Estimates, from a fitted model

# ML-estimated band gap [electron volts]; ML-estimated polycrystalline bulk modulus [GPa]; ML-estimated thermal conductivity k [W m⁻¹ K⁻¹]; ML-estimated formation enthalpy [eV/atom]; ML-estimated melting point [K]
LaYBRhO6 is 2.25 160 3.0 -2.91 2000
Sm2TiFeO6 (Pnma, #62) is 1.02 160 2.2 -3.22 2000
caesium tribromide (CsBr3) is 2.53 7.3 0.39 -1.11 520
Ga2Ag2TeSe3 is 1.58 49 0.73 -0.46 1100
GaSb0.29As0.71 is 0.90 68 12 -0.34 1200
EuScAgS3 (Cmcm, #63) is 1.73 64 1.1 -1.78 1500
ZnIn2Se2.8Te1.2 (I-42m, #121) is 1.66 36 2.0 -0.64 1200
Sr3In2(VO4)4 (P21/c) is 2.70 77 1.9 -2.64 1400
Rb2.9BTl0.1S3 is 3.07 16 0.66 -1.17 840
BaLu2MnO6 is 2.01 150 1.9 -3.21 2200
KNdZnTe3 is 1.73 22 0.9 -1.23 1300
BeAg2SnS4 is 2.29 62 0.9 -0.52 1200
Ir1.54Zr1.46I4 is 0.84 27 1.1 -0.90 1100
Bi3KSe5 is 0.48 33 0.70 -0.51 1000
SrMnS3 is 1.35 53 1.2 -1.39 1300
Cr0.05Sb1.95Te3 is 0.27 35 1.2 -0.12 850
AgInHgS3 is 1.66 51 0.61 -0.42 1100
EuCdSiSe4 is 2.42 40 1.1 -1.17 1200
SrPdWO6 is 1.80 100 3.8 -1.97 1600
K0.8Na1.2Sn2S5 is 2.27 25 1.1 -0.86 900
Ca0.6Sr0.4F2 is 10.96 75 4.1 -4.23 1500
Cd1.9Mg0.1GaAgS4 is 2.31 61 1.4 -0.71 1300
Ce15B8N24.97O0.03 (R-3c, #167) is 3.60 140 5.6 -1.68 2100
BaBF5 is 10.55 42 2.2 -3.68 780